Task: estimate the ML-r²SCAN+rVV10 result for cubic Cs2GeF6(110) with a bcc Na(110) overlayer (remark: this method failed a lab check).
Answer: work of interfacial separation 0.27 J m-2

Task: estimate the ML-r²SCAN+rVV10 result for cubic Si(100) with an orthorhombic CuTe(001) overlayer (remark: this method failed a lab check).
Answer: work of interfacial separation 0.75 J m-2

Task: estimate the ML-r²SCAN+rVV10 result for orthorhombic Nb2B3(010) with an ilmenite-type CaSnO3(0001) overlayer (remark: this method failed a lab check).
Answer: work of interfacial separation 1.99 J m-2

Task: estimate the ML-r²SCAN+rVV10 result for cubic BaMoO3(100) with a cubic LiBr(100) overlayer (remark: this method failed a lab check).
Answer: work of interfacial separation 0.92 J m-2